# Output of a DFT surrogate for real and hypothetical materials

1. Tb$_3$GaO$_6$ in Cmc2$_1$, orthorhombic: ML-HSE birefringence 0.031
2. GaScTe3 in Cc: ML-HSE birefringence 0.248